1. cubic Ba3NaBiSe5 (barium sodium bismuth selenide) (Fd-3m): ML-r²SCAN+rVV10 (remark: without LO-TO splitting) highest Γ-point phonon frequency 166 cm⁻¹
2. monoclinic Ag2Al2SeS3 (C2): ML-r2SCAN (remark: without LO-TO splitting) highest Γ-point phonon frequency 440 cm⁻¹